Formula, Symmetry, System, Method, Remark, Result
NaPb2LaSe4, Imma, "(011) surface, from the bulk band edges", ML-r2SCAN+rVV10, -, ionization potential 4.64 eV
La₂O₉Si₃, "I2₁3, cubic", O vacancy defect (Vac_O), ML-r2SCAN with HSE06 band edges, further charges may be stable, transition level above valence band (+1/0) 3.49 eV
amorphous S56Si10Te34, -, -, ML-r2SCAN+rVV10, a learned potential made the glass, formation energy -0.12 eV/atom
Ge2Ni6Rh, C2/m, (130) surface, ML-r2SCAN, -, work function 4.80 eV
bilayer of TiAgP₂Se₆, -, -, ML-r2SCAN+rVV10, this method failed a lab check, work of separation 0.265 J/m²
a-Al₀.₅₁Hf₀.₃₈Nb₀.₁₁O₁.₈, -, -, ML-r2SCAN, a learned potential made the glass, static dielectric constant 14.3
Cs₆Fr₂Mg₃PdPo₈, "P6₃/mmc, hexagonal", -, ML-r2SCAN+rVV10, -, shear modulus 6.6 GPa
BeCdTe₂, "I-42d, tetragonal", Li on the Cd site (Li_Cd), ML-DD-RSH-CAM, further charges may be stable, transition level above valence band (0/-1) 0.09 eV